Estimates for ideal, clean interfaces

Calculations on P63/mmc Cr2AlC(0001) covered by Pm-3m NbIr3(110) with ML-r²SCAN+rVV10 yield a work of separation W_sep of 5.53 J/m^2. With ML-r²SCAN+rVV10, we obtain for Pnnm RuSb2(110) covered by Pm-3m Na3OCl(110) a work of separation W_sep of 0.75 J/m^2. Calculations on F-43m YNiSb(110) covered by I4/mmm WSi2(001) with ML-r²SCAN+rVV10 (remark: this method failed a lab check: work of separation) yield a work of separation W_sep of 2.5 J/m^2. With ML-r²SCAN+rVV10, we obtain for P-3m1 Mg3Sb2(10-11) covered by R-3m GaGeTe(0001) a work of separation W_sep of 0.26 J/m^2. Calculations on Im-3m Mo(110) on Im-3m Na(100) with ML-r²SCAN+rVV10 yield a work of separation W_sep of 1.34 J/m^2. Calculations on Pnma SrZnO2(001) covered by P63/mmc V2GaC(0001) with ML-r²SCAN+rVV10 (remark: this method failed a lab check: work of separation) yield a work of separation W_sep of 3.59 J/m^2. With ML-r²SCAN+rVV10, we obtain for Pm-3m LuMg(111) covered by Im-3m W(100) a work of separation W_sep of 3.92 J/m^2. With ML-r²SCAN+rVV10, we obtain for P-3m1 MgBe2N2(10-11) covered by R-3m PtTe(0001) (remark: this method failed a lab check: work of separation) a work of separation W_sep of 0.46 J/m^2. Calculations on Fd-3m HfMo2(100) covered by P4/nmm Ta2Se(001) with ML-r²SCAN+rVV10 yield a work of separation W_sep of 1.9 J/m^2. Calculations on Pm-3m Ti3AlN(100) covered by P63/mmc Be(10-11) with ML-r²SCAN+rVV10 yield a work of separation W_sep of 2.9 J/m^2. Calculations on P63/mmc AuSn(10-11) covered by Fm-3m Ca(110) with ML-r²SCAN+rVV10 yield a work of separation W_sep of 2.49 J/m^2. With ML-r²SCAN+rVV10, we obtain for P63mc MgTe(10-10) on C2/m Ga4GeO8(20-1) a work of separation W_sep of 0.84 J/m^2. Calculations on Fm-3m MgSe(100) covered by Pm-3m KMgH3(110) with ML-r²SCAN+rVV10 yield a work of separation W_sep of 0.68 J/m^2. Calculations on P-4m2 InGaSb2(100) [zincblende (110)] covered by Cmcm TlI(001) with ML-r²SCAN+rVV10 yield a work of separation W_sep of 0.52 J/m^2. Calculations on P-421c Pd4S(100) on P-62m Pd2Si(10-10) with ML-r²SCAN+rVV10 yield a work of separation W_sep of 3.48 J/m^2. Calculations on Fm-3m InTe(110) covered by Fm-3m Rh(100) with ML-r²SCAN+rVV10 yield a work of separation W_sep of 2.56 J/m^2. With ML-r²SCAN+rVV10, we obtain for I4/mmm TiGa3(101) on I4/m Zr5Te4(110) a work of separation W_sep of 1.3 J/m^2. Calculations on Cmc21 HfGeTe4(010) covered by P21/m Ir4Si5(100) with ML-r²SCAN+rVV10 (remark: this method failed a lab check: work of separation) yield a work of separation W_sep of 0.57 J/m^2. Calculations on P-3m1 La2O2Se(0001) covered by F-43m AlAs(111)A with ML-r²SCAN+rVV10 yield a work of separation W_sep of 1.85 J/m^2. Calculations on P63/mmc Ti2AlN(0001) covered by Pm-3m LaZn(110) with ML-r²SCAN+rVV10 yield a work of separation W_sep of 2.94 J/m^2. With ML-r²SCAN+rVV10, we obtain for a NiAl(110)/rock salt-type HfC(110) stack (remark: this method has passed no lab check, and failed one on pairs that react) a work of separation W_sep of 3.69 J/m^2. With ML-r²SCAN+rVV10, we obtain for P6/mmm NbAu2(10-11) covered by Pm-3n Mo3Ga(110) a work of separation W_sep of 4.06 J/m^2. With ML-r²SCAN+rVV10, we obtain for a La(111)/Fe2P-type Pd2Si(11−21) stack (remark: this method has passed no lab check, and failed one on pairs that react) a work of separation W_sep of 2.87 J/m^2. Calculations on P63/mmc Hf(0001) on P42/mnm TaO2(101) with ML-r²SCAN+rVV10 yield a work of separation W_sep of 3.55 J/m^2. Calculations on Cc Cu2GeSe3(010) covered by Fm-3m NiSi2(110) with ML-r²SCAN+rVV10 (remark: this method failed a lab check: work of separation) yield a work of separation W_sep of 1.36 J/m^2. With ML-r²SCAN+rVV10, we obtain for Fm-3m Na2O(111) on F-43m BP(111)B a work of separation W_sep of 1.44 J/m^2. Calculations on Cmce CoGe2(111) on Fm-3m Au(110) with ML-r²SCAN+rVV10 yield a work of separation W_sep of 2.2 J/m^2. Calculations on Pnma Ru2Si(100) on Fm-3m MgSe(100) with ML-r²SCAN+rVV10 (remark: this method failed a lab check: work of separation) yield a work of separation W_sep of 1.98 J/m^2. Calculations on Fm-3m ZrC(100) covered by C2/m Ni3Sn4(001) with ML-r²SCAN+rVV10 yield a work of separation W_sep of 1.92 J/m^2. With ML-r²SCAN+rVV10, we obtain for Pm-3n V3Sb(110) covered by Fm-3m Ag(110) a work of separation W_sep of 3.53 J/m^2. With ML-r²SCAN+rVV10, we obtain for Pm-3m TmIn3(110) on I41/amd Sn(100) a work of separation W_sep of 1.45 J/m^2. Calculations on P-62m Pt2Ge(10-10) covered by P63/mmc TaS2(0001) with ML-r²SCAN+rVV10 yield a work of separation W_sep of 1.26 J/m^2.